Surrogate-model predictions

formula; theory; remark; work of separation [J/m²]
Y4C5 (010)/HfSe2 (0001) interface; estimated r2SCAN+rVV10; this method failed a lab check: work of separation; 1.39
Pt2Ge (10-10)/RuB2 (001) interface; estimated r2SCAN+rVV10; -; 3.62
HoRh (110)/hexagonal CdSe (11-20) interface; estimated r2SCAN+rVV10; this method failed a lab check: work of separation; 1.66
TaNi3 (010)/Nb3Sn (110) interface; estimated r2SCAN+rVV10; -; 5.28
C2/m Nb2Se(001) on P63/mmc Os(10-11); estimated r2SCAN+rVV10; -; 2.9
SrGa4 (101)/TiW (100) [bcc (100)] interface; estimated r2SCAN+rVV10; -; 3.28
ThNi2 (0001)/Pt (111) interface; estimated r2SCAN+rVV10; -; 4.68
W2B (101) (CuAl2 structure)–Li (110) interface; estimated r2SCAN+rVV10; this method has passed no lab check, and failed one on pairs that react; 2.6
Fm-3m LaS(100) on P-3m1 MgBe2N2(10-11); estimated r2SCAN+rVV10; this method failed a lab check: work of separation; 0.52
LaTe (100)/HoAs (100) interface; estimated r2SCAN+rVV10; -; 0.92
R-3m Bi(0001) on P-3m1 HfTe2(0001); estimated r2SCAN+rVV10; -; 0.33
NdCd (110)/InI (001) interface; estimated r2SCAN+rVV10; this method failed a lab check: work of separation; 1.13
DyH2 (111)/Al (111) interface; estimated r2SCAN+rVV10; -; 1.52
Cmcm CrB(111) on P-3m1 CaZn2P2(0001); estimated r2SCAN+rVV10; this method failed a lab check: work of separation; 1.6
SnF3 (100)/K2S (111) interface; estimated r2SCAN+rVV10; -; 0.45
Pb (111)/Ti2O (01-11) interface; estimated r2SCAN+rVV10; -; 1.73
TaS2 (0001)/Nb4AlC3 (0001) interface; estimated r2SCAN+rVV10; -; 2.86
K(110) on ThO2(111) (fluorite structure); estimated r2SCAN+rVV10; this method failed a lab check: a work of adhesion's change between two substrates; 0.29
I4/m Ti4O5(100) on Fm-3m SrS(100); estimated r2SCAN+rVV10; this method failed a lab check: work of separation; 1
HfN (001) (rock salt structure)–CuPd (110) interface; estimated r2SCAN+rVV10; this method has passed no lab check, and failed one on pairs that react; 3.38
HfO2 (011) [Pbca]/cubic BN (110) interface; estimated r2SCAN+rVV10; -; 1.29
TaN (10−10) (tungsten carbide structure)–V (110) interface; estimated r2SCAN+rVV10; this method has passed no lab check, and failed one on pairs that react; 4.52
NiSi2 (111)/Sb (01-15) interface; estimated r2SCAN+rVV10; -; 0.77
NaCl (100)/Sm2O2Se (01-11) interface; estimated r2SCAN+rVV10; -; 0.45
La2BiO2 (103)/cubic La (100) interface; estimated r2SCAN+rVV10; -; 1.58
Cr3C (010)/ZnO (10-10) interface; estimated r2SCAN+rVV10; this method failed a lab check: work of separation; 2.91
Ti2O (01-11)/hexagonal MoS2 (0001) interface; estimated r2SCAN+rVV10; this method failed a lab check: work of separation; 1.49
Fd-3m YNi2(100) on Pm-3n W(100); estimated r2SCAN+rVV10; -; 5.01
Pm-3m NbIr3(100) on C2/m Ni3Sn4(001); estimated r2SCAN+rVV10; -; 3.82
SrN2O6 (111)/SrF2 (111) interface; estimated r2SCAN+rVV10; -; 0.35
P63/mmc Ru(10-10) on P63/mmc Ta4AlC3(0001); estimated r2SCAN+rVV10; -; 6.08
I4/m Nb5Se4(110) on F-43m VFeSb(110); estimated r2SCAN+rVV10; this method failed a lab check: work of separation; 1.69